Crystal  Symmetry  Functional  Remark  Highest zone-center phonon [cm⁻¹]
C₁₆H₁₆N₂O₄Se  C2/c  ML-r2SCANh  without LO-TO splitting  3262
lanthanum aluminum vanadium antimonide (La₃AlVSb₇)  P6₃  ML-r²SCAN  without LO-TO splitting  292